crystal	symmetry	method	static permittivity
Li5In3Se5S4	P213	ML-r2SCAN and r2SCAN+rVV10	13
Zn2FeWO6	P1	ML-r2SCAN+U and HSE06	25